Machine-learning estimates, not calculations

At the estimated r²SCAN+rVV10 level, a film of cubic NbN(100) on cubic RuAl(110) shows a work of separation of 3.4 J/m². According to estimated r²SCAN+rVV10, a film of tetragonal BaNb7O9(001) on rhombohedral LiPb(11-20) has a work of separation of 1 J/m². According to estimated r²SCAN+rVV10, Fd-3m MgCu2(111) on P42/nmc ZrO2(001) (remark: this method failed a lab check: work of separation) has a work of separation of 1.2 J/m². At the estimated r²SCAN+rVV10 level, a film of trigonal Ti3O(10-10) on hexagonal Ti2InN(0001) shows a work of separation of 3.6 J/m². According to estimated r²SCAN+rVV10, a film of trigonal V6C5(0001) on hexagonal BaAl2O4(0001) (remark: this method failed a lab check: work of separation) has a work of separation of 2 J/m². At the estimated r²SCAN+rVV10 level, a film of orthorhombic Ru2Si(010) on hexagonal Ti(0001) shows a work of separation of 5.4 J/m². According to estimated r²SCAN+rVV10, V(110) on VSi2(0001) (remark: this method has passed no lab check, and failed one on pairs that react) has a work of separation of 5.1 J/m². According to estimated r²SCAN+rVV10, a film of orthorhombic PdGe(111) on cubic Au(110) has a work of separation of 2.3 J/m². At the estimated r²SCAN+rVV10 level, a film of cubic TbMg(100) on cubic CuI(100) (remark: this method failed a lab check: work of separation) shows a work of separation of 2 J/m². According to estimated r²SCAN+rVV10, P4/mmm NbRu(101) on Pm-3m MgAg(100) has a work of separation of 2.7 J/m². According to estimated r²SCAN+rVV10, a film of tetragonal AgAlSe2(110) on rhombohedral RbPrSe2(10-11) has a work of separation of 0.5 J/m². According to estimated r²SCAN+rVV10, a film of orthorhombic Ga(001) on tetragonal CuAl2(101) has a work of separation of 1.7 J/m².